Estimated by a model fitted to DFT

Ce(001) on Sr-ended SrHfO3(101) (orthorhombic perovskite structure) / estimated r2SCAN+rVV10 (remark: this method failed a lab check: a work of adhesion's change between two substrates) / reversible work per unit area to separate the interface into two free surfaces: 1.27 J/m²
Cu (111)–HfO2 (001) (tetragonal zirconia type) interface / estimated r2SCAN+rVV10 (remark: this method failed a lab check: a work of adhesion's change between two substrates) / reversible work per unit area to separate the interface into two free surfaces: 0.85 J/m²
RuAl(110) on Pd-ended PdCoO2(0001) (delafossite structure) / estimated r2SCAN+rVV10 (remark: this method has passed no lab check, and failed one on pairs that react) / reversible work per unit area to separate the interface into two free surfaces: 4.95 J/m²
MoSi2-type TaNi2 (112) grown on cubic YIr2 (111) / estimated r2SCAN+rVV10 / work per unit area to separate the interface into two free surfaces: 4.7 J/m²
Os (0001)–CuAl2-structured W2B (101) interface / estimated r2SCAN+rVV10 (remark: this method has passed no lab check, and failed one on pairs that react) / reversible work per unit area to separate the interface into two free surfaces: 5.68 J/m²
TiSi2 (010) (Cmcm) grown on orthorhombic Ca3VN3 (100) / estimated r2SCAN+rVV10 (remark: this method failed a lab check: work of separation) / work per unit area to separate the interface into two free surfaces: 1.7 J/m²
bcc Li (110) grown on cubic BN (110) / estimated r2SCAN+rVV10 (remark: this method failed a lab check: work of separation) / work per unit area to separate the interface into two free surfaces: 1.39 J/m²
cubic FeSi (100) grown on rhombohedral RbIO3 (11-20) / estimated r2SCAN+rVV10 / work per unit area to separate the interface into two free surfaces: 1.22 J/m²
cubic BAs (110) grown on layered antiperovskite Na4OI2 (001) / estimated r2SCAN+rVV10 / work per unit area to separate the interface into two free surfaces: 0.27 J/m²
CsCl-type ThTe (110) grown on chalcopyrite MgGeP2 (100) / estimated r2SCAN+rVV10 (remark: this method failed a lab check: work of separation) / work per unit area to separate the interface into two free surfaces: 1.8 J/m²
fluorite-type HgF2 (111) grown on trigonal MgBe2N2 (0001) / estimated r2SCAN+rVV10 / work per unit area to separate the interface into two free surfaces: 1.34 J/m²
Zn (0001)–B-terminated aluminium diboride-structured YB2 (0001) interface / estimated r2SCAN+rVV10 (remark: this method has passed no lab check, and failed one on pairs that react) / reversible work per unit area to separate the interface into two free surfaces: 2.75 J/m²